# Properties predicted by machine learning for materials that may not exist (not first-principles results)

With ML-r2SCAN+rVV10, we obtain for a film of cubic Pt (100) on cubic GaP (100) (remark: this method failed a lab check) a work of interfacial separation of 3.96 J/m^2.
With ML-r2SCAN+rVV10, we obtain for P-6m2 WN(10-10) on I4/mcm Zr2Si(001) (remark: this method failed a lab check) a work of interfacial separation of 4.06 J/m^2.
With ML-r2SCAN+rVV10, we obtain for a film of hexagonal Hf (10-11) on orthorhombic PtSi (011) (remark: this method failed a lab check) a work of interfacial separation of 3.90 J/m^2.
With ML-r2SCAN+rVV10, we obtain for Fm-3m Pt(111) on Fd-3m Y2Ti2O7(100) (remark: this method failed a lab check) a work of interfacial separation of 1.07 J/m^2.
With ML-r2SCAN+rVV10, we obtain for Fm-3m Al(111) on F-43m YNiBi(110) (remark: this method failed a lab check) a work of interfacial separation of 1.83 J/m^2.
With ML-r2SCAN+rVV10, we obtain for a film of trigonal BaMg2Bi2 (0001) on trigonal CaCd2Sb2 (0001) (remark: this method failed a lab check) a work of interfacial separation of 0.89 J/m^2.
Calculations on P-6m2 NbN(10-12) on R-3m KNdS2(10-14) with ML-r2SCAN+rVV10 (remark: this method failed a lab check) yield a work of interfacial separation of 1.68 J/m^2.
With ML-r2SCAN+rVV10, we obtain for a film of hexagonal Si3N4 (10-10) on trigonal La2O3 (0001) (remark: this method failed a lab check) a work of interfacial separation of 2.55 J/m^2.